Calculated results with some random noise added

Crystal	Space group	System	Functional	Remark	Result
monoclinic HfO2	-	complex of substitutional Sr on the Hf sublattice and a Sr_Hf substitution	approximate HSE06	-	binding energy (positive if they attract) (Sr_Hf(-2) + Sr_Hf(-2) → Sr_Hf–Sr_Hf(-4)) -0.72 eV
cubic Y2O3	Ia-3	Ge_Y-V_Y complex	approximate HSE06	Ge_Y–v_Y(-4) may not be converged	-2/-4 thermodynamic level (from VBM) 4.18 eV
wurtzite ZnO	-	F on O's site next to a vacancy of O	approximate HSE06	-	binding energy associated with F_O(+1) + v_O(+2) → F_O–v_O(+3) -0.43 eV
zinc-blende AlAs	-	Be occupying one Al site as a nearest neighbour of a vacancy left by a missing As atom	approximate HSE06	-	charge-conserving binding energy for Be_Al(-1) + v_As(0) → Be_Al–v_As(-1) 0.7 eV